Estimates, from a fitted model

The tabulated ML-estimated average volume per atom of Pr₀.₉Ca₀.₁Tl₃ is 26 Å³. The tabulated ML-estimated average volume per atom of CdCsAsS₄ is 27 Å³. The tabulated ML-estimated average volume per atom of Li₈CuBi₂O₁₀ is 10.0 Å³. The tabulated ML-estimated average volume per atom of Ba₂Y₂Mn₄O₁₀.₄₈S₀.₆ is 13.4 Å³. The tabulated ML-estimated average volume per atom of AgAs₃Sn₂O₁₂ is 14.0 Å³. The tabulated ML-estimated average volume per atom of Gd₀.₄Pr₀.₆Ni₀.₇₂Bi₁.₉₁ is 24 Å³. The tabulated ML-estimated average volume per atom of Li₀.₃TaS₁.₉₅Se₀.₀₅ is 18.6 Å³. The tabulated ML-estimated average volume per atom of GdBAsH5O7 is 10.5 Å³. The tabulated ML-estimated average volume per atom of Mn₅Ir₃ is 13.6 Å³.